Neural-network predictions for real and hypothetical materials (not first-principles results).

Compound; Functional; Remark; Result
single-layer GeS/Cu (110) interface; ML-r2SCAN+rVV10 with HSE06 band edges; this method failed a lab check; electron barrier 0.91 eV
tetragonal TaO2 (100)/cubic Ho2O3 (110) interface; ML-r2SCAN+rVV10; this method failed a lab check; work of separation 1.58 J/m²